## LuBe/a-HfO<sub>2</sub>
ML-r²SCAN results
remark: a learned potential made the glass; this method failed a lab check
WF_eff: 3.3 eV

## MnGa<sub>2</sub>Si in P6<sub>3</sub>/mmc, no. 194, (20-23) surface plane
ML-r²SCAN results
surface formation energy: 1.2 J/m2

## LaNi<sub>4</sub>Mg in Cmmm, no. 65
ML-r²SCAN results
shear modulus: 51 GPa

## C<sub>14</sub>H<sub>21</sub>NO<sub>3</sub> in P2<sub>1</sub>, no. 4
ML-r²SCAN results
r2SCAN-BTE orientationally averaged lattice thermal conductivity at 300 K in the isotopically pure limit: 1.3 W m-1 K-1

## NpMo<sub>6</sub>Se<sub>8</sub> in R-3, no. 148
ML-r²SCAN results
unscreened plasma frequency: 1.0 eV

## CdGaSbTe in Pca2<sub>1</sub>, no. 29
ML-r2SCANh results
optical permittivity ε<sub>opt</sub>: 10

## amorphous H<sub>0.48</sub>Te<sub>0.31</sub>B<sub>0.19</sub>Mo<sub>0.02</sub> (2.214 g/cm3)
ML-r2SCAN+rVV10 results
remark: a learned potential made the glass
Young's modulus E: 60 GPa

## Gd<sub>4</sub>Y<sub>2</sub>S<sub>9</sub> in Pnma, no. 62
ML-r2SCAN and r2SCAN+rVV10 results
low-frequency dielectric constant: 18

## amorphous Ga62Ta38 oxynitride with 32% N
an ML model of a learned potential results
density: 5.9 g/cm^3

## B3 AlSb(110)/cubic ThO<sub>2</sub>(111) junction
ML-r2SCAN+rVV10 with HSE06 band edges results
valence-band offset (film minus the substrate): 3.5 eV

## AlSb<sub>0.625</sub>P<sub>0.375</sub>/In<sub>0.4375</sub>Ga<sub>0.5625</sub>As<sub>0.5625</sub>P<sub>0.4375</sub> heterojunction on a (001) InP substrate
ML-HSE06 + spin-orbit coupling results
remark: this method failed a lab check
conduction-band offset (second layer minus the first layer): -0.5 eV

## SnC<sub>2</sub>NH<sub>8</sub>I<sub>3</sub> in P1, no. 1
ML-r²SCAN results
formation energy: -0.3 eV/atom

## Th2Mo2C3 in C2/m
ML-r²SCAN results
formation energy: -0.4 eV/atom

## Na4Tl3Cd2Sb2I17 in P-3m1
ML-r2SCAN+rVV10 results
electron effective mass: 0.4 mₑ

## amorphous Sr<sub>0.53</sub>Hf<sub>0.47</sub>O<sub>x</sub>
ML-r2SCAN+rVV10 results
remark: a learned potential made the glass
density: 6.6 g/cm^3

## SnV4O9 in P4/n, (110) surface
ML-r2SCAN+U+rVV10 results
IP: 5.5 eV

## LaTi2Re4Si7Ir2 in I4/mmm
ML-r²SCAN results
unscreened plasma frequency: 2.7 eV

## K<sub>3</sub>Lu(PO<sub>4</sub>)<sub>2</sub> in P-3, no. 147
ML-r²SCAN results
electron effective mass: 0.5 mₑ

## Mg3Sc4Ti5Al2Si2Pt in P-62m
ML-r²SCAN results
shear modulus: 54 GPa

## PdCoO<sub>2</sub>(01−12)/Ca(111) interface
ML-r2SCAN+rVV10 results
remark: this method failed a lab check
ideal work of separation: 3.2 J/m2

## amorphous Hf<sub>0.58</sub>Ba<sub>0.42</sub>O<sub>x</sub>
ML-r2SCAN+rVV10 results
remark: a learned potential made the glass
Young's modulus E: 74 GPa

## hexagonal Zn(0001)/CaF2-type NiSi<sub>2</sub>(111) junction
ML-r2SCAN+rVV10 results
remark: this method failed a lab check
ideal work of separation: 1.4 J/m2

## CoAlF6 in R-3, no. 148
ML-HSE results
estimated energy gap: 4.6 eV

## tetragonal MoO<sub>2</sub>(001)/palmierite-type Ba<sub>3</sub>P<sub>2</sub>O<sub>8</sub>(0001) contact
ML-r2SCAN+rVV10 with HSE06 band edges results
remark: this method failed a lab check
Schottky barrier to the conduction band: 2.9 eV